Surrogate-model predictions

At the surrogate HSE06 level, a complex of I on the O site and the Ga vacancy in β-Ga2O3 (C2/m) (remark: shallow levels aren't counted) shows a transition level for +1/0 relative to the VBM of 1.76 eV. According to ML-predicted HSE06, a nearest-neighbor pair of a potassium interstitial and a missing oxygen atom in bixbyite Sc2O3 has a binding energy (positive if they attract) (v_O(+2) + K_i(+1) → v_O–K_i(+3)) of -0.24 eV. At the ML-HSE06 level, Li on Hf's site next to interstitial N in monoclinic HfO2 (P21/c) (remark: shallow levels aren't counted) shows a ε(-4/-6) referenced to the valence band edge of 4.31 eV. At the ML-HSE06 level, one In atom in place of a host C atom paired with Cl on the C sublattice at nearest-neighbour distance in 4H-SiC (remark: shallow levels aren't counted) shows a +3/+2 level below the conduction band minimum of 2.68 eV. According to ML-predicted HSE06, Be substituting for Al paired with Ti substituting for Al in α-Al2O3 has a neutral complex dissociation energy of 3.66 eV. According to surrogate HSE06, the 1NN complex of B substituting for Ga with N substituting for P in zinc-blende GaP (F-43m) has a binding energy (positive if they attract) (B_Ga(0) + N_P(0) + 2 e⁻ → B_Ga–N_P(-2)) of -0.13 eV. At the estimated HSE06 level, a nearest-neighbor pair of a missing arsenic atom and aluminum in place of one gallium atom in zinc-blende GaAs shows a neutral binding energy of 0.25 eV. At the ML-predicted HSE06 level, substitutional nitrogen on the oxygen sublattice next to a niobium atom occupying a silicon site in low quartz (SiO2) shows a pair binding energy (N_O(-1) + Nb_Si(+1) → N_O–Nb_Si(0)) of 2.29 eV. At the ML-estimated HSE06 level, interstitial Co immediately neighbouring one Bi atom in place of a host Si atom in silicon (remark: shallow levels aren't counted) shows a transition level above valence band (+1/0) of 0.83 eV. According to surrogate HSE06, Se occupying one O site with an interstitial H atom as its nearest neighbour in monoclinic ZrO2 (remark: shallow levels aren't counted) has an energy of the +1/-1 transition below the conduction band bottom of 1.21 eV. At the ML-HSE06 level, the Fe_i-H_i pair in bulk 2H-WS2 (remark: shallow levels aren't counted) shows a E(+1/0) − E_VBM of 1.06 eV. According to ML-estimated HSE06, Y at a site normally held by Ga as a nearest neighbour of one C atom in place of a host N atom in wurtzite GaN (P63mc) has a binding energy at E_F = the conduction band's bottom of -0.43 eV. At the ML-estimated HSE06 level, interstitial Pd diffusion in AlAs (F-43m) (zinc-blende, charge +1) shows a migration barrier of 0.38 eV. According to ML-predicted r2SCAN, Sb_Ge–V_Ge pair, q = -2 in germanium has an activation energy for migration of 0.93 eV. According to ML-estimated HSE06, the nearest-neighbour configuration of Sn occupying one Zn site and one H atom in an interstitial position in zinc-blende ZnSe has a complex binding energy for total charge +3 of -0.73 eV. According to ML-estimated r2SCAN, Se on the Ti site paired with a Ti vacancy in C54 TiSi2 has a diffusion barrier of 4.31 eV. According to ML-estimated HSE06, a single Be atom replacing Al next to a single As atom replacing N in wurtzite AlN (remark: shallow levels aren't counted) has a ε(+3/+2) referenced to the valence band edge of 0.64 eV. According to estimated HSE06, an extra, interstitial Li atom beside a F interstitial in diamond (C) has a binding energy (positive if they attract) (F_i(-1) + Li_i(+1) → F_i–Li_i(0)) of 2.02 eV. According to ML-predicted r2SCAN, the interstitial Sn atom carrying total charge +1 in CdTe (zinc-blende) has a kinetic barrier to long-range diffusion of 0.81 eV. According to surrogate HSE06, yttrium on the zinc site next to a zirconium atom occupying a zinc site in wurtzite ZnO (P63mc) has a binding energy for E_F pinned at the valence band's top of -0.83 eV. At the ML-estimated HSE06 level, P occupying one Si site in the first coordination shell of substitutional Ag on the Si site in β-Si3N4 shows a binding energy with pair and constituents neutral of 4.87 eV. According to ML-estimated HSE06, an interstitial vanadium atom complexed with substitutional molybdenum on the indium site in c-In2O3 (remark: shallow levels aren't counted) has a (6+/5+) transition level above the valence band of 0.89 eV. According to ML-HSE06, substitutional Cl on the O sublattice next to a N atom occupying an O site in rhombohedral perovskite LaAlO3 (remark: shallow levels aren't counted) has a position of the +4/+2 level above the VBM of 1.18 eV. According to surrogate HSE06, the nearest-neighbour pair of interstitial Li and the I-on-O substitution in InGaZnO4 (P2/m) (an ordered alloy) has a binding energy (attraction positive) for I_O(+1) + Li_i(+1) → I_O–Li_i(+2) of -0.1 eV. At the ML-HSE06 level, the first-neighbour pair formed by interstitial Na and a vacancy on the Hf sublattice in Hf0.5Zr0.5O2 in hafnia's polar orthorhombic form, with Hf and Zr in alternate (001) planes (remark: shallow levels aren't counted) shows a thermodynamic -1/-3 level above the valence band of 1.71 eV. At the ML-estimated HSE06 level, substitutional Sn on the Ge sublattice beside N in place of one O atom in alpha-quartz GeO2 (P3121) shows a complex binding energy with E_F at mid-gap of 0.06 eV. According to surrogate HSE06, the Ca-on-B substitution as a nearest neighbour of Na at a site normally held by B in cubic BN has a pair binding energy at total charge 0 of 2.14 eV. At the surrogate r2SCAN level, the Hf_Y-V_Y pair with charge -2 in Y2O3 (Ia-3) (bixbyite) shows a migration enthalpy of 3.19 eV.